None of the values below was calculated or measured; each is a machine-learned estimate of what the named method would yield. Some random noise has been added.

If you need the attachment energy (one extra neutral interstitial joining a neutral cluster, positive if bound) for one Al atom in an interstitial position held at a vacant site bordered by two Se in substitutional positions in silicon, ML-estimated HSE06 gives 3.61 eV.
With exchange and correlation described by ML-estimated HSE06, the pairwise binding energy for a pair of adjacent defects in Ge comprising a substitutional Al atom and one Pt atom in place of a host Ge atom (remark: all defects neutral) is about 0.4 eV.
[ML-estimated HSE06] The defect-defect binding energy for SiGe, ordered as zinc blende (the real alloy is random) containing Ta at a site normally held by Ge and Y substituting for Si as nearest neighbours (remark: all defects neutral) is 3.2 eV.
For Pt on the Ge sublattice immediately neighbouring an extra Cu atom between lattice sites in germanium, the ML-estimated HSE06 defect binding energy (pair and separate parts all uncharged, positive means bound) is about 1.4 eV.
Evaluating the binding energy of the added interstitial for silicon containing the Ti_i defect attached to the vacancy-dopant cluster S4V (remark: all defects neutral) with ML-estimated HSE06 gives about 0.87 eV.
With the ML-estimated HSE06 functional, the trapping energy (energy released when the neutral cluster binds one more neutral interstitial) for the defect in germanium made by adding interstitial W to the BiV complex works out to 2.8 eV.
We report the ML-estimated HSE06 pairwise binding energy for the Sr-on-Si substitution adjacent to one As atom in place of a host Si atom in SiGe, ordered as zinc blende (the real alloy is random) (remark: all defects neutral) as 1.22 eV.
In the ML-estimated HSE06 description of Si (Fd-3m) containing Pd at an interstitial site attached to a monovacancy with three Al substituted in its first shell (remark: all defects neutral), the binding energy of the added interstitial is 3.0 eV.
For the complex formed when the Ni interstitial joins a vacancy decorated with one Bi on adjacent substitutional sites in silicon, the incremental binding energy (separate cluster and interstitial minus the combined complex, all neutral) expected from ML-estimated HSE06 is 2.8 eV.
Based on ML-estimated HSE06, the pair binding energy for a defect pair in Ge with the Mo_i defect next to interstitial Pt (remark: all defects neutral) is estimated at 1.52 eV.
For interstitial Cr attached to a vacant site bordered by three B in substitutional positions in Si (Fd-3m), the trap binding energy (last interstitial only, all species neutral, positive if trapped) at the ML-estimated HSE06 level of theory is 3.24 eV.
Based on ML-estimated HSE06, the binding energy of the added interstitial for the P3V complex in germanium after capturing the B_i defect (remark: all defects neutral) is estimated at 3.9 eV.
